{"formula": "monoclinic KEuPSe₄ (011) surface", "sg": "P2₁/m, #11", "xc": "ML-DFT-r2SCAN", "ionization potential [eV]": 3.2}
{"formula": "stannite Cu₂MnGeSe₄ (110) surface", "xc": "ML-DFT-r2SCAN", "ionization potential [eV]": 5.5}
{"formula": "orthorhombic RbTlBiF₆ (100) surface", "sg": "Pmmm, #47", "xc": "ML-DFT-r2SCAN", "ionization potential [eV]": 6.8}
{"formula": "scheelite praseodymium vanadate (110) surface", "xc": "ML-DFT-r2SCAN", "remark": "4f levels left out", "ionization potential [eV]": 7.0}
{"formula": "orthorhombic LiGeNbO₅ (201) surface", "sg": "Pnma, #62", "xc": "ML-r²SCAN+rVV10", "ionization potential [eV]": 6.9}
{"formula": "monoclinic As₂Pb₂Te₃ (101̄) surface", "sg": "C2/c, #15", "xc": "ML-r²SCAN+rVV10", "ionization potential [eV]": 4.6}
{"formula": "monoclinic Ag₂ZrSe₂S (001) surface", "sg": "C2/m, #12", "xc": "ML-r²SCAN+rVV10", "ionization potential [eV]": 5.4}
{"formula": "tetragonal AgGaSn₂P₄ (101) surface", "sg": "I4̄2m, #121", "xc": "ML-DFT-r2SCAN", "ionization potential [eV]": 5.3}
{"formula": "RbGeH3", "sg": "P21/m", "case": "(001) surface", "xc": "ML-r²SCAN+rVV10", "ionization potential [eV]": 4.5}
{"formula": "monoclinic NaBaBS₃ (100) surface", "sg": "C2/m, #12", "xc": "ML-r²SCAN+rVV10", "ionization potential [eV]": 4.9}
{"formula": "Ga9Sb5As4", "sg": "I-42m", "case": "(001) surface", "xc": "ML-r²SCAN+rVV10", "ionization potential [eV]": 4.9}
{"formula": "monoclinic Cs₂HoScS₄ (121) surface", "sg": "P2/c, #13", "xc": "ML-r²SCAN+rVV10", "remark": "4f levels left out", "ionization potential [eV]": 4.5}
{"formula": "orthorhombic Al₈SiO₁₄ (100) surface", "sg": "Pmc2₁, #26", "xc": "ML-DFT-r2SCAN", "ionization potential [eV]": 7.0}
{"formula": "monoclinic RbSnBr₂F (101̄) surface", "sg": "P2₁/m, #11", "xc": "ML-r²SCAN+rVV10", "ionization potential [eV]": 5.9}
{"formula": "triclinic BeV₄Ta₂Br₁₂ (100) surface", "sg": "P1̄, #2", "xc": "ML-r²SCAN+rVV10", "ionization potential [eV]": 4.9}
{"formula": "tetragonal LiIn₂GaSb₂S₂ (001) surface", "sg": "P4̄m2, #115", "xc": "ML-r²SCAN+rVV10", "ionization potential [eV]": 4.2}
{"formula": "CdHAsSeO6", "sg": "P21", "case": "(001) surface", "xc": "ML-r²SCAN+rVV10", "ionization potential [eV]": 7.3}
{"formula": "orthorhombic SiAs₄Se₈ (110) surface", "sg": "C222, #21", "xc": "ML-DFT-r2SCAN", "ionization potential [eV]": 5.5}
{"formula": "CsSSiN", "sg": "Pnma", "case": "(010) surface", "xc": "ML-DFT-r2SCAN", "ionization potential [eV]": 3.6}
{"formula": "rhombohedral HfPb₁₅S₃₂ (022̄1) surface", "sg": "R3̄m, #166", "xc": "ML-DFT-r2SCAN", "ionization potential [eV]": 5.4}
{"formula": "rhombohedral InSiS₃ (0001) surface", "sg": "R3̄, #148", "xc": "ML-r²SCAN+rVV10", "ionization potential [eV]": 6.5}
{"formula": "cubic Ba₃Ga₂Zr₃O₁₂ (110) surface", "sg": "Ia3̄d, #230", "xc": "ML-DFT-r2SCAN", "ionization potential [eV]": 4.8}
{"formula": "ScP2S2N3", "sg": "P21/c", "case": "(100) surface", "xc": "ML-DFT-r2SCAN", "ionization potential [eV]": 6.4}
{"formula": "trigonal calcium diiodide (0001) surface", "sg": "P3̄m1, #164", "xc": "ML-r²SCAN+rVV10", "ionization potential [eV]": 7.0}
{"formula": "In12Ga11Ge2P23", "sg": "Pmm2", "case": "(010) surface", "xc": "ML-DFT-r2SCAN", "ionization potential [eV]": 4.8}
{"formula": "MgSO3", "sg": "P6322", "case": "(0001) surface", "xc": "ML-r²SCAN+rVV10", "ionization potential [eV]": 6.2}
{"formula": "CsScBi2Se6", "sg": "P312", "case": "(2-1-12) surface", "xc": "ML-r²SCAN+rVV10", "ionization potential [eV]": 4.9}
{"formula": "NaPa3AlBiO11", "sg": "P21", "case": "(10-2) surface", "xc": "ML-DFT-r2SCAN", "ionization potential [eV]": 6.2}
{"formula": "WSiP3", "sg": "P3m1", "case": "(01-12) surface", "xc": "ML-DFT-r2SCAN", "ionization potential [eV]": 5.2}
{"formula": "NaCaNdWO6", "sg": "F-43m", "case": "(100) surface", "xc": "ML-DFT-r2SCAN", "remark": "4f levels left out", "ionization potential [eV]": 5.2}
{"formula": "triclinic Ca₂₄HgHf₅O₃₆ (001) surface", "sg": "P1̄, #2", "xc": "ML-DFT-r2SCAN", "ionization potential [eV]": 4.5}
{"formula": "triclinic YBi₇In₈O₂₄ (102) surface", "sg": "P1, #1", "xc": "ML-DFT-r2SCAN", "ionization potential [eV]": 5.7}